Surrogate-model predictions

Pm-3n Mo3Ge(100) on P63/mmc Os(10-11)
functional: surrogate r2SCAN+rVV10
ideal work of separation: 5.4 J/m^2

Pm-3m ScPt3(111) on P63/mmc Hf(0001)
functional: surrogate r2SCAN+rVV10
ideal work of separation: 5 J/m^2

Co2B(101) deposited on TiO2(101) [I41/amd]
functional: surrogate r2SCAN+rVV10
remark: this method failed a lab check: work of separation
ideal work of separation: 1.3 J/m^2

KNdS2(0001) deposited on RbYS2(0001)
functional: surrogate r2SCAN+rVV10
ideal work of separation: 1.2 J/m^2

P-6m2 TaN(10-11) on P6/mmm HfB2(0001)
functional: surrogate r2SCAN+rVV10
ideal work of separation: 5 J/m^2

IrO2(110) deposited on Li2AgSb(100)
functional: surrogate r2SCAN+rVV10
remark: this method failed a lab check: work of separation
ideal work of separation: 2.3 J/m^2

InGaSb2(100) [zincblende (110)] deposited on Cu2CdSiTe4(001)
functional: surrogate r2SCAN+rVV10
ideal work of separation: 0.4 J/m^2

YSi(111) deposited on CaMg2N2(10-11)
functional: surrogate r2SCAN+rVV10
remark: this method failed a lab check: work of separation
ideal work of separation: 0.9 J/m^2